Estimates for ideal, clean interfaces

When a film of hexagonal YGa₂(0001) on hexagonal SrAg₅(0001) is calculated with surrogate r2SCAN+rVV10, the ideal work of separation is 2.2 J m-2.
We ran surrogate r2SCAN+rVV10 on the Pt(001)/AlN(101̄0) interface (remark: this method failed its lab check) and found that its ideal work of separation is 3 J m-2.
We ran surrogate r2SCAN+rVV10 on a film of cubic Sr₃SnO(110) on trigonal BeF₂(101̄1) (remark: this method failed a lab check: work of separation) and found that its ideal work of separation is 0.9 J m-2.
When I4/mmm In(001) on P21/c ZrO2(110) is calculated with surrogate r2SCAN+rVV10 (remark: this method failed a lab check: work of separation), the ideal work of separation is 0.7 J m-2.
When a film of monoclinic Ni₃Sn₄(201̄) on rhombohedral NaScO₂(101̄1) is calculated with surrogate r2SCAN+rVV10 (remark: this method failed a lab check: work of separation), the ideal work of separation is 0.8 J m-2.
When P6/mmm YGa2(0001) on C2/c CaGa4O7(110) is calculated with surrogate r2SCAN+rVV10 (remark: this method failed a lab check: work of separation), the ideal work of separation is 2.7 J m-2.
When a film of rhombohedral Cs₂O(0001) on rhombohedral MoS₂(0001) is calculated with surrogate r2SCAN+rVV10, the ideal work of separation is 0.4 J m-2.
When the Ce(111)/NaF(001) interface is calculated with surrogate r2SCAN+rVV10 (remark: this method failed a lab check: a work of adhesion's change between two substrates), the ideal work of separation is 0.5 J m-2.
We ran surrogate r2SCAN+rVV10 on P-3m1 Zr5Te6(11-20) on I4/mcm KInTe2(110) (remark: this method failed a lab check: work of separation) and found that its ideal work of separation is 1 J m-2.
We ran surrogate r2SCAN+rVV10 on P3121 Se(10-10) on Fm-3m K2S(111) and found that its ideal work of separation is 0.3 J m-2.
We ran surrogate r2SCAN+rVV10 on a film of trigonal Co₂AlSi₂(0001) on scheelite-type CaWO₄(112) (remark: this method failed a lab check: work of separation) and found that its ideal work of separation is 1 J m-2.
When a film of delafossite PtCoO₂(0001) on full-Heusler Co₂FeAl(110) is calculated with surrogate r2SCAN+rVV10, the ideal work of separation is 5.7 J m-2.
When a film of β-Co(100) on face-centered cubic Au(100) is calculated with surrogate r2SCAN+rVV10, the ideal work of separation is 3.4 J m-2.
When a film of hexagonal Ta₂AlC(0001) on cubic TbNiSb(100) is calculated with surrogate r2SCAN+rVV10 (remark: this method failed a lab check: work of separation), the ideal work of separation is 3.2 J m-2.
When a film of tetragonal SnO₂(100) on orthorhombic perovskite YScO₃(001) is calculated with surrogate r2SCAN+rVV10, the ideal work of separation is 3 J m-2.
When C2/c Ba2ZnO3(001) on Fd-3m ZnGa2O4(100) is calculated with surrogate r2SCAN+rVV10, the ideal work of separation is 2.2 J m-2.
We ran surrogate r2SCAN+rVV10 on a film of MgCu2-type YPt₂(111) on hexagonal MoS₂(0001) (remark: this method failed a lab check: work of separation) and found that its ideal work of separation is 1.5 J m-2.
We ran surrogate r2SCAN+rVV10 on a film of TiSi₂(001) [Cmcm] on cubic RuGe(100) (remark: this method failed a lab check: work of separation) and found that its ideal work of separation is 3.2 J m-2.
When a film of β-Li₃Sb(100) on B1 MgO(100) is calculated with surrogate r2SCAN+rVV10, the ideal work of separation is 0.7 J m-2.
When a film of hexagonal Na₃As(0001) on palmierite-type Ba₃V₂O₈(0001) is calculated with surrogate r2SCAN+rVV10, the ideal work of separation is 0.8 J m-2.
When P-3m1 SrMg2Sb2(0001) on R-3m RbTbSe2(10-14) is calculated with surrogate r2SCAN+rVV10, the ideal work of separation is 0.7 J m-2.
When a film of hexagonal GaN(0001)B on 6H SiC(0001)B is calculated with surrogate r2SCAN+rVV10, the ideal work of separation is 4.4 J m-2.
When P63/mmc Ti2InN(0001) on P63/mmc Lu(10-11) is calculated with surrogate r2SCAN+rVV10, the ideal work of separation is 3.2 J m-2.
We ran surrogate r2SCAN+rVV10 on I-43d Y2C3(100) on P21/m ZrTe3(001) and found that its ideal work of separation is 1.4 J m-2.
We ran surrogate r2SCAN+rVV10 on a film of tetragonal NbPd₃(001) on hexagonal NbN(101̄2) and found that its ideal work of separation is 4.2 J m-2.
When a film of monoclinic SrBi₂O₄(100) on tetragonal Cu₂CdSiTe₄(110) is calculated with surrogate r2SCAN+rVV10, the ideal work of separation is 0.4 J m-2.
We ran surrogate r2SCAN+rVV10 on P63/mmc Nb2AlC(0001) on P63/mmc Zn(10-10) and found that its ideal work of separation is 3.6 J m-2.
We ran surrogate r2SCAN+rVV10 on Cmc21 Si2N2O(010) on F-43m InSb(100) and found that its ideal work of separation is 1.2 J m-2.
When a film of cubic CuCl(110) on α-CaF₂(110) is calculated with surrogate r2SCAN+rVV10, the ideal work of separation is 0.5 J m-2.
We ran surrogate r2SCAN+rVV10 on Fm-3m Ir(110) on P4132 Mo3Al2C(110) and found that its ideal work of separation is 5.8 J m-2.
We ran surrogate r2SCAN+rVV10 on Pm-3n Mo3Ge(111) on P63/mmc InSe(0001) (remark: this method failed a lab check: work of separation) and found that its ideal work of separation is 1.9 J m-2.
When a film of MgCu2-type YPt₂(111) on tetragonal FePt(100) is calculated with surrogate r2SCAN+rVV10, the ideal work of separation is 3.6 J m-2.